Compound & Functional & Remark & n-type Schottky barrier height [eV] \\
\hline
monolayer arsenene on Ir(100) & ML-r2SCAN+rVV10 with HSE06 band edges & this method failed a lab check & 0.95 \\
1L-PtTe2 in contact with IrO2(110) & ML-r2SCAN+rVV10 with HSE06 band edges & this method failed a lab check & 0.81 \\
1L-ZrS3 in contact with Os(0001) & ML-r2SCAN+rVV10 with HSE06 band edges & this method failed a lab check & 0.14 \\
1L-PtTe2 in contact with NbN(100) & ML-r2SCAN+rVV10 with HSE06 band edges & this method failed a lab check & 0.58 \\
monolayer arsenene on Tl(0001) & ML-r2SCAN+rVV10 with HSE06 band edges & this method failed a lab check & 0.49 \\
1L-Sb2Te3 in contact with Ti2CCl2 & ML-r2SCAN+rVV10 with HSE06 band edges & this method failed a lab check & 0.23 \\
1L-MoSi2N4 in contact with 1T-TaS2 & ML-r2SCAN+rVV10 with HSE06 band edges & this method failed a lab check & 1.60 \\
1L-HfSe2 in contact with Ta(110) & ML-r2SCAN+rVV10 with HSE06 band edges & this method failed a lab check & 0.30 \\
1L-PtS2 in contact with AuAl2(111) & ML-r2SCAN+rVV10 with HSE06 band edges & this method failed a lab check & 1.02 \\
1L-Sb2Te3 in contact with ZrSiTe & ML-r2SCAN+rVV10 with HSE06 band edges & this method failed a lab check & 0.39 \\
1L-arsenene in contact with Pt(111) & ML-r2SCAN+rVV10 with HSE06 band edges & this method failed a lab check & 0.91 \\
1L-SnS2 in contact with AuIn2(111) & ML-r2SCAN+rVV10 with HSE06 band edges & this method failed a lab check & 0.18 \\
1L-Bi2Se3 in contact with Ga(010) & ML-r2SCAN+rVV10 with HSE06 band edges & this method failed a lab check & -0.79 \\
monolayer HfS2 on Ni(100) & ML-r2SCAN+rVV10 with HSE06 band edges & this method failed a lab check & 0.43 \\
1L-PbI2 in contact with Zn(10-10) & ML-r2SCAN+rVV10 with HSE06 band edges & this method failed a lab check & 0.01 \\
1L-MoSe2 in contact with TiN(100) & ML-r2SCAN+rVV10 with HSE06 band edges & this method failed a lab check & 0.21 \\